Estimated by a model fitted to DFT

Calculations on the cubic ZnAl2O4(100)/orthorhombic CsPbBr3(010) interface with ML-estimated r2SCAN+rVV10 yield a work of separation W_sep of 1.2 J m-2. Calculations on R32 Ni3S2(01-12) on Pm-3m ZrRu(100) with ML-estimated r2SCAN+rVV10 yield a work of separation W_sep of 4.3 J m-2. Calculations on the cubic Mo(100)/hexagonal LaBr3(11-20) interface with ML-estimated r2SCAN+rVV10 (remark: this method failed a lab check: work of separation) yield a work of separation W_sep of 0.9 J m-2. Calculations on the hexagonal Dy(10-10)/hexagonal Mg(0001) interface with ML-estimated r2SCAN+rVV10 yield a work of separation W_sep of 1.5 J m-2. With ML-estimated r2SCAN+rVV10, we obtain for Pm-3m BaSnO3(100) on P-3m1 ThCu2P2(0001) a work of separation W_sep of 1 J m-2. With ML-estimated r2SCAN+rVV10, we obtain for the rhombohedral GaBO3(10-14)/tetragonal BAsO4(100) interface a work of separation W_sep of 0.5 J m-2. Calculations on the rhombohedral Ni3S2(01-12)/cubic Ag(110) interface with ML-estimated r2SCAN+rVV10 yield a work of separation W_sep of 2 J m-2. With ML-estimated r2SCAN+rVV10, we obtain for the cubic TmTl(110)/hexagonal Zr2InN(10-10) interface a work of separation W_sep of 1.6 J m-2. Calculations on the cubic ThN(100)/rhombohedral BaGeF6(10-10) interface with ML-estimated r2SCAN+rVV10 (remark: this method failed a lab check: work of separation) yield a work of separation W_sep of 1.3 J m-2. Calculations on Ta(110) on top of baddeleyite-structured HfO2(111) with ML-estimated r2SCAN+rVV10 (remark: this method failed a lab check: a work of adhesion's change between two substrates) yield a work of separation W_sep of 2.3 J m-2. With ML-estimated r2SCAN+rVV10, we obtain for Cmcm HfSi2(001) on P63/mmc GaSe(0001) (remark: this method failed a lab check: work of separation) a work of separation W_sep of 0.4 J m-2. With ML-estimated r2SCAN+rVV10, we obtain for Ta(110) on Zr-ended ZrB2(0001) (aluminium diboride structure) (remark: this method has passed no lab check, and failed one on pairs that react) a work of separation W_sep of 4.6 J m-2. With ML-estimated r2SCAN+rVV10, we obtain for P21/c LaTaO4(100) on R-3m KLaO2(10-14) a work of separation W_sep of 1.1 J m-2. With ML-estimated r2SCAN+rVV10, we obtain for the rhombohedral Bi(01-12)/orthorhombic BaCl2(100) interface (remark: this method failed a lab check: work of separation) a work of separation W_sep of 0.3 J m-2. Calculations on the cubic Ni(111)/hexagonal MoP(10-10) interface with ML-estimated r2SCAN+rVV10 yield a work of separation W_sep of 4.2 J m-2. Calculations on the hexagonal ZnS(10-10) [4H polytype]/tetragonal Dy2O2Te(101) interface with ML-estimated r2SCAN+rVV10 yield a work of separation W_sep of 0.9 J m-2. With ML-estimated r2SCAN+rVV10, we obtain for the tetragonal TiAl3(101)/cubic PrHg(111) interface a work of separation W_sep of 2.5 J m-2. Calculations on the tetragonal Ta2Ni(101)/hexagonal WC(10-11) interface with ML-estimated r2SCAN+rVV10 yield a work of separation W_sep of 5.3 J m-2. With ML-estimated r2SCAN+rVV10, we obtain for the cubic TlBr(110)/cubic ZnCr2O4(100) interface a work of separation W_sep of 1 J m-2. With ML-estimated r2SCAN+rVV10, we obtain for Cmcm InPO4(011) on Fm-3m SrO(100) a work of separation W_sep of 0.7 J m-2. Calculations on P21/c Ba2Bi2O5(100) on Pnnm FeAs2(001) with ML-estimated r2SCAN+rVV10 yield a work of separation W_sep of 1 J m-2. With ML-estimated r2SCAN+rVV10, we obtain for the rhombohedral HgIn(01-12)/cubic BaO(100) interface (remark: this method failed a lab check: work of separation) a work of separation W_sep of 0.8 J m-2. Calculations on the cubic YPd3(100)/orthorhombic CoB(110) interface with ML-estimated r2SCAN+rVV10 yield a work of separation W_sep of 3.8 J m-2. Calculations on the trigonal GaPO4(10-10)/tetragonal CdAs2(110) interface with ML-estimated r2SCAN+rVV10 yield a work of separation W_sep of 0.7 J m-2.